A fitted model's guesses for materials that may not exist.

Within ML-r²SCAN, Bi2Ga4O9 [Pbam] is found to have a direction-averaged coefficient of linear thermal expansion (CLTE) at room temperature of 5 10⁻⁶/K.
Within ML-r2SCANh, orthorhombic LiB₂C₅N [Imm2] is found to have a clamped-ion dielectric permittivity ε(∞) of 6.4.
Within ML-PBEsol, rhombohedral ZrBi [R3̄m] is found to have an electron-phonon resistivity at 300 K of 43 micro-ohm cm.
a Rh₂P contact on O-terminated diamond(110) was studied in ML-r2SCAN with HSE06 band edges (remark: this method failed a lab check), where its Schottky barrier Φn equals 3.6 eV.
Within ML-r²SCAN, amorphous W₅₇Ta₁₄B₂₉ (at.%) (remark: a learned potential made the glass) is found to have a per-atom formation energy of 0.0 eV/atom.
Within ML-r2SCAN+rVV10, a tetragonal PdSe(100)/orthorhombic Sb₂S₃(100) stack (remark: this method failed a lab check) is found to have a work of separation (WoS) of 0.5 J/m^2.
Within ML-r²SCAN, amorphous (MgO)₀.₇₄₃(Sc₂O₃)₀.₁₆₂(Y₂O₃)₀.₀₃₆(TeO₂)₀.₀₆ (remark: a learned potential made the glass) is found to have a ΔE_form of -3.0 eV/atom.
Within ML-r2SCAN+rVV10, a (101̄0)-oriented hexagonal Te₂Se₃O surface [P6₃mc] (from the bulk band edges) is found to have an ionization potential (IP) of 5.4 eV.
the Al₂O₃/TiPt interface was studied in ML-r²SCAN (remark: a learned potential made the glass; this method failed a lab check), where its EWF equals 4.1 eV.
a stack with a mixed oxide of indium (75%) and molybdenum (25%) between amorphous SiO₂ and amorphous HfO₂ was studied in ML-r²SCAN (remark: a learned potential made the glass; this method failed a lab check; the HfO2 is largely crystalline), where its Vth change equals -0.16 V.
amorphous Zr₁₂B₈₀P₈ (at.%) was studied in ML-r²SCAN (remark: a learned potential made the glass), where its density ρ equals 5.0 g/cm3.
Within ML-HSE06, F on O's site in CuVO3 [R-3] (remark: further charges may be stable) is found to have a (+1/0) level relative to the valence band maximum of 0.6 eV.
V(Mg) in orthorhombic MgNH (magnesium imide) [Pnma] (in the growth environment that most promotes this defect) was studied in ML-r2SCAN with HSE06 band edges (remark: further charges may be stable), where its defect formation enthalpy with the Fermi energy at midgap equals 3.1 eV.
Within ML-r²SCAN, the (110) surface plane of orthorhombic PdO₂ (palladium(IV) oxide) [Pnnm] (from the bulk band edges) is found to have an ionization potential (IP) of 7.9 eV.
rhombohedral Nd₃O₃S [R3̄] was studied in ML-r²SCAN, where its clamped-ion dielectric permittivity ε(∞) equals 6.7.
rhombohedral Ag₃SbS₃ (silver orthothioantimonite) [R3c] was studied in ML-r²SCAN, where its estimated energy gap equals 1.2 eV.
Within ML-r²SCAN, orthorhombic LaNi₁₂B₆ [Cmc2₁] is found to have a G-modulus of 95 GPa.
Rh(111) on Mo2B(101) (CuAl2 structure) was studied in ML-r2SCAN+rVV10 (remark: this method failed a lab check), where its interfacial cleavage energy equals 5.2 J/m^2.
a cubic SiGe(110)/monoclinic Cu₂SnS₃(010) stack was studied in ML-r2SCAN+rVV10 (remark: this method failed a lab check), where its work of separation (WoS) equals 2.1 J/m^2.
Within ML-r²SCAN, orthorhombic Ca₂Ni₃Al₉ [Cmcm] is found to have a G-modulus of 79 GPa.
Within ML-DD-RSH-CAM, V(Se) in rhombohedral In₄HfSe₂S₆ [R3m] (remark: further charges may be stable) is found to have a (+1/0) level relative to the valence band maximum of 1.7 eV.
a (110)-oriented orthorhombic ErReB₄ surface [Pbam] was studied in ML-r²SCAN, where its E_surf equals 2.7 J/m^2.
amorphous Ge₆₀Te₁₆Se₂₄ (at.%) was studied in ML-r2SCAN with HSE06's shift (remark: a learned potential made the glass; this method failed a lab check), where its estimated band gap energy by the Tauc method equals 0.4 eV.
orthorhombic RhYTi₂O₆ [Pmc2₁] was studied in ML-HSE06, where its clamped-ion dielectric permittivity ε(∞) equals 6.3.
amorphous B55K21Se13Na11 oxide was studied in ML-r2SCAN+rVV10 (remark: a learned potential made the glass), where its Young's modulus E equals 27 GPa.
Within ML-r²SCAN, neutral Vac(V) in cubic V₆IrTe [Pm3̄] (under vanadium-rich conditions) is found to have an energy of formation of 2.1 eV.
Within ML-r2SCAN+rVV10 with HSE06 band edges, 1L-SnSe₂ supported on V(110) (remark: this method failed a lab check) is found to have a Schottky barrier Φn of 0.6 eV.
Within ML-r2SCAN+rVV10, amorphous (HfO₂)₀.₇₇₄(Ta₂O₅)₀.₀₇₅(SiO₂)₀.₁₅₁ (remark: a learned potential made the glass) is found to have a Young's modulus E of 127 GPa.
Within ML-r2SCAN+rVV10 with HSE06 band edges, hexagonal NbN(101̄0) on a tetragonal ZnSnP₂(110) substrate (remark: this method failed a lab check) is found to have a Schottky barrier Φn of 0.8 eV.
Within ML-r2SCAN+rVV10, amorphous Ag5Sn6Se71S18 (remark: a learned potential made the glass) is found to have a Young's modulus E of 15 GPa.
Zr3RhPtAuZn3 [P-6] was studied in ML-r²SCAN, where its formation energy equals -0.7 eV/atom.
Within ML-r²SCAN, Zr5TiIn6 [Immm] is found to have a bare plasma frequency ωpl of 3.7 eV.